Surrogate-model predictions for possibly hypothetical materials

Compound, Symmetry, Functional, Drude plasma frequency [eV]
NbFeSn, No. 62, ML-r²SCAN, 2.2
Ba4Ca2Bi3S9, No. 12, ML-r²SCAN, 2.0
Hf2BN, No. 140, ML-r²SCAN, 3.6
Y2Mg2Be8ZnCo10, No. 186, ML-r²SCAN, 2.5
Ca2Au4Zn3In, No. 115, ML-r²SCAN, 5.3
Ga2SnBi4, No. 1, ML-r2SCAN+rVV10, 2.5
BaCa2Ga6, No. 71, ML-r²SCAN, 3.1
Co13Au2, No. 2, ML-r²SCAN, 5.6
Ba2Ca2MnSi6Ni, No. 16, ML-r²SCAN, 1.8
Ti5AuIn4, No. 123, ML-r²SCAN, 3.2
Sc4AgZn2Al, No. 166, ML-r²SCAN, 3.6
In3Rh4Ge4, No. 71, ML-r²SCAN, 3.7
SmNi2Ge2, I4/mmm, ML-r²SCAN, 4.9
La6Rh2PSe3, No. 12, ML-r2SCAN+rVV10, 2.1
BaCuGe, No. 198, ML-r²SCAN, 1.9
ZrTiFe, Imma, ML-r²SCAN, 2.9